Surrogate-model predictions

At the estimated r²SCAN+rVV10 level, Co$_2$Si(001) (Pnma) with a TiAl$_3$(101) (I4/mmm) overlayer shows a work per unit area to separate the interface into two free surfaces of 4.63 J/m².
At the estimated r²SCAN+rVV10 level, LaGaO$_3$(110) (Pnma) with a PrAlO$_3$(0001) (R$\bar{3}$c) overlayer shows a work per unit area to separate the interface into two free surfaces of 2.86 J/m².
According to estimated r²SCAN+rVV10, K(111) (Im$\bar{3}$m) with a TaN(11$\bar{2}$0) (P$\bar{6}$m2) overlayer has a work per unit area to separate the interface into two free surfaces of 1.17 J/m².
At the estimated r²SCAN+rVV10 level, C2/m Ni3Sn4(001) on P63/mmc Hf(10-11) shows a work per unit area to separate the interface into two free surfaces of 3.36 J/m².
According to estimated r²SCAN+rVV10, SrMg$_2$As$_2$(0001) (P$\bar{3}$m1) with a NiSi$_2$(110) (Fm$\bar{3}$m) overlayer (remark: this method failed a lab check: work of separation) has a work per unit area to separate the interface into two free surfaces of 0.9 J/m².
According to estimated r²SCAN+rVV10, the Ce(111)/MoB(112) (α-MoB structure) interface (remark: this method has passed no lab check, and failed one on pairs that react) has a reversible work per unit area to separate the interface into two free surfaces of 3.38 J/m².
According to estimated r²SCAN+rVV10, CaWO$_4$(101) (I4$_1$/a) with a Tc(10$\bar{1}$0) (P6$_3$/mmc) overlayer (remark: this method failed a lab check: work of separation) has a work per unit area to separate the interface into two free surfaces of 0.88 J/m².
According to estimated r²SCAN+rVV10, NbSe$_2$(0001) (P6$_3$/mmc) with a TaSb$_2$(001) (C2/m) overlayer has a work per unit area to separate the interface into two free surfaces of 1.65 J/m².
At the estimated r²SCAN+rVV10 level, BaO(100) (Fm$\bar{3}$m) with a LiOH(001) (P4/nmm) overlayer shows a work per unit area to separate the interface into two free surfaces of 0.66 J/m².
According to estimated r²SCAN+rVV10, CaO(100) (Fm$\bar{3}$m) with a MoGe$_2$(100) (Pnma) overlayer (remark: this method failed a lab check: work of separation) has a work per unit area to separate the interface into two free surfaces of 0.86 J/m².
According to estimated r²SCAN+rVV10, Cmcm SrSn(010) on P42/mnm TaO2(100) has a work per unit area to separate the interface into two free surfaces of 1.18 J/m².
According to estimated r²SCAN+rVV10, Si(100) (Fd$\bar{3}$m) with an Au(100) (Fm$\bar{3}$m) overlayer (remark: this method failed a lab check: work of separation) has a work per unit area to separate the interface into two free surfaces of 2.5 J/m².